According to ML-r²SCAN with HSE06 band edges, Te-site I in Cu₂CdSiTeSe₃ (Cm) (remark: further charges may be stable) has a (+1/0) CTL above the VBM of 1.32 eV.

According to ML-HSE06, S-site F in CdS₂ (Pa3̄) (remark: further charges may be stable) has a (+1/0) CTL above the VBM of 0.16 eV.

According to ML-HSE06, interstitial P in CsBe₄P₃ (P4/mmm) (remark: further charges may be stable) has a (+1/0) CTL above the VBM of 0.61 eV.

According to ML-r²SCAN+rVV10 with HSE06 band edges, Sb-site W in Ba₂AgSb (Fm3̄m) (remark: further charges may be stable) has a (+1/0) CTL above the VBM of 0.17 eV.